Estimates, from a fitted model

# ML-estimated workfunction [eV]; ML-estimated bulk modulus B [GPa]; ML-estimated Debye temperature [kelvins]; ML-estimated mean atomic volume [Å³]
NdO₆ (neodymium oxide), 5.31 34.7 270 14.69
Si₂Pd, 4.73 139 350 15.36
BaPd6, 3.98 124 260 18.03
KGaS₂ (potassium gallium sulfide), 4.53 31.5 250 24.9
Cs8Cd2Te3Br24, 5.09 14.1 120 36.4
tetragonal La₁.₉₁Sr₁.₀₉Mn₂O₇ (lanthanum strontium manganese oxide) (I4/mmm), 3.71 135 440 12.92
P4/mbm Al2Fe3, 4.14 124 480 12.72
cubic CeBi₀.₄₉₆B₅.₇₀₄ (cerium bismuth boride) (Pm3̄m), 3.02 173 590 10.86
ZnTe₂ (zinc telluride), 4.90 47.3 210 27.6
Ni-Co compound Ni₀.₃₂Co₀.₆₈, 4.86 191 460 10.99
Pr-Bi compound PrBi₂, 3.98 56 160 30.7
Sr0.66La0.34B6, 2.56 167 830 10.26
Cu3BiSe3, 4.80 39.0 170 21.1
Sb₃Te₄, 4.93 36.1 160 32.0
Ti₀.₇₅Nb₀.₂₅B₀.₉₆ (titanium niobium boride), 3.91 221 850 10.82
R-3m Bi1.63Sb0.37Te1.85Se1.15, 5.07 42.4 170 31.5